Output of a DFT surrogate for possibly hypothetical materials.

Y2PdRu in No. 123 / ML-DFT-r2SCAN / longitudinal wave velocity: 4.63 km s⁻¹
Zr2MnZn in No. 123 / ML-DFT-r2SCAN / longitudinal wave velocity: 4.68 km s⁻¹
Sc3RhRu2 in Immm / ML-DFT-r2SCAN / longitudinal wave velocity: 5.61 km s⁻¹
BaLa5Se6 in No. 44 / ML-r²SCAN+rVV10 / longitudinal wave velocity: 4.28 km s⁻¹